At the ML-r²SCAN+rVV10 with HSE06 band edges level, R-3m GeSb2Te4(0001) on Pnma YAlO3(001) shows a hole barrier from GeSb$_{2}$Te$_{4}$ into YAlO$_{3}$ of 2.79 eV.
According to ML-r²SCAN+rVV10 with HSE06 band edges, orthorhombic Ca$_{3}$VN$_{3}$(001) deposited on orthorhombic AgCuS(100) has a hole barrier from Ca$_{3}$VN$_{3}$ into AgCuS of -0.23 eV.
According to ML-r²SCAN+rVV10 with HSE06 band edges, cubic CsCl(110) deposited on tetragonal InGaSb$_{2}$(100) [zincblende (110)] has a hole barrier from CsCl into InGaSb$_{2}$ of -3.75 eV.
At the ML-r²SCAN+rVV10 with HSE06 band edges level, cubic KCl(100) deposited on enargite-type Cu$_{3}$PSe$_{4}$(010) shows a hole barrier from KCl into Cu$_{3}$PSe$_{4}$ of -2.48 eV.
According to ML-r²SCAN+rVV10 with HSE06 band edges, hexagonal Li$_{3}$P(10-10) deposited on anosovite-type Ta$_{3}$N$_{5}$(110) has a hole barrier from Li$_{3}$P into Ta$_{3}$N$_{5}$ of 1.23 eV.
At the ML-r²SCAN+rVV10 with HSE06 band edges level, Fm-3m SrCl2(111) on I-42d CdSnP2(100), fit 3 shows a hole barrier from SrCl$_{2}$ into CdSnP$_{2}$ of -2.79 eV.
At the ML-r²SCAN+rVV10 with HSE06 band edges level, orthorhombic Al$_{2}$TiO$_{5}$(010) deposited on B1 MgO(100) shows a hole barrier from Al$_{2}$TiO$_{5}$ into MgO of -1.42 eV.
At the ML-r²SCAN+rVV10 with HSE06 band edges level, cubic SrTiO$_{3}$(110) deposited on cubic BaSnO$_{3}$(110) shows a hole barrier from SrTiO$_{3}$ into BaSnO$_{3}$ of 0.43 eV.
At the ML-r²SCAN+rVV10 with HSE06 band edges level, trigonal BeF$_{2}$(10-11) deposited on rhombohedral Sb$_{2}$TeSe$_{2}$(0001) shows a hole barrier from BeF$_{2}$ into Sb$_{2}$TeSe$_{2}$ of -6.92 eV.
According to ML-r²SCAN+rVV10 with HSE06 band edges, cubic PbSe(100) deposited on α-CaF$_{2}$(110) has a hole barrier from PbSe into CaF$_{2}$ of 5.08 eV.
According to ML-r²SCAN+rVV10 with HSE06 band edges, zinc-blende AgI(110) deposited on monoclinic MgWO$_{4}$(010), fit 2 has a hole barrier from AgI into MgWO$_{4}$ of 1.89 eV.
According to ML-r²SCAN+rVV10 with HSE06 band edges, P4/nmm LaCuOSe(101) on R-3m Ca2AsI(10-14) has a hole barrier from LaCuOSe into Ca$_{2}$AsI of -0.24 eV.
At the ML-r²SCAN+rVV10 with HSE06 band edges level, trigonal CaMg$_{2}$Sb$_{2}$(0001) deposited on cubic antiperovskite K$_{3}$OI(100) shows a hole barrier from CaMg$_{2}$Sb$_{2}$ into K$_{3}$OI of 1.94 eV.
According to ML-r²SCAN+rVV10 with HSE06 band edges, orthorhombic LaAsTe(001) deposited on cubic SnTe(110) has a hole barrier from LaAsTe into SnTe of -0.35 eV.
According to ML-r²SCAN+rVV10 with HSE06 band edges, cubic BAs(110) deposited on rhombohedral In$_{6}$WO$_{12}$(11-20) has a hole barrier from BAs into In$_{6}$WO$_{12}$ of 2.57 eV.
At the ML-r²SCAN+rVV10 with HSE06 band edges level, orthorhombic CsCuO(100) deposited on hexagonal MoSe$_{2}$(0001), fit 2 shows a hole barrier from CsCuO into MoSe$_{2}$ of 0.65 eV.